Estimated by a model fitted to DFT

| crystal | functional | remark | W_sep [J m⁻²] |
|---|---|---|---|
| Ti2AlC (0001)/CuSe2 (010) interface | estimated r2SCAN+rVV10 | - | 3.97 |
| Li2S (111)/hexagonal CdS (0001)B interface | estimated r2SCAN+rVV10 | - | 0.88 |
| P63/mmc Ti3Al(20-21) on R-3m Ba3P2O8(01-15) | estimated r2SCAN+rVV10 | this method failed a lab check: work of separation | 1.64 |
| P63/mmc Ti2AlC(0001) on Fm-3m ScAs(100) | estimated r2SCAN+rVV10 | - | 3.17 |
| Sr2Ta2O7 (010)/ThOTe (001) interface | estimated r2SCAN+rVV10 | - | 0.27 |
| Hf2S (0001)/Ca3SiO (110) interface | estimated r2SCAN+rVV10 | this method failed a lab check: work of separation | 1.83 |
| P63/mmc V2AlC(10-10) on Fm-3m Na2Te(110) | estimated r2SCAN+rVV10 | this method failed a lab check: work of separation | 0.62 |
| Fm-3m LaH2(110) on Fm-3m CaO(100) | estimated r2SCAN+rVV10 | this method failed a lab check: work of separation | 0.75 |
| Hf2Ge (101)/ScTe (10-10) interface | estimated r2SCAN+rVV10 | - | 1 |
| Cu (100)/V2AlC (0001) interface | estimated r2SCAN+rVV10 | - | 4.45 |
| Sr (10-10)/Dy (10-10) interface | estimated r2SCAN+rVV10 | - | 1.17 |
| ScB12 (111)/HoMg (100) interface | estimated r2SCAN+rVV10 | - | 4.33 |